Task: estimate the ML-r2SCAN result for BaAgP (space group P6₃/mmc).
Answer: average electron effective mass 0.62 m0

Task: estimate the ML-r2SCAN result for Rb₃AuH₄ (space group Pmmn).
Answer: average electron effective mass 0.61 m0

Task: estimate the ML-r²SCAN+rVV10 result for Fr2N2Te (space group R-3m).
Answer: average electron effective mass 0.70 m0

Task: estimate the ML-r²SCAN+rVV10 result for BaSrH₂Cl₂ (space group P4/nmm).
Answer: average electron effective mass 0.57 m0

Q: What does ML-HSE06 with spin-orbit coupling where it matters, over all directions give for MgAl₂TiN₄ (space group I4̄2m)?
A: The average electron effective mass is 0.60 m0.

Task: estimate the ML-r²SCAN+rVV10 result for AlSbS2O (space group P-31m).
Answer: average electron effective mass 0.36 m0

Task: estimate the ML-r2SCAN result for LiBe₃O₂(BO₃) (space group P2₁).
Answer: average electron effective mass 0.65 m0

Task: estimate the ML-r2SCAN result for NaCr₂RhO₈ (space group C2/m).
Answer: average electron effective mass 1.80 m0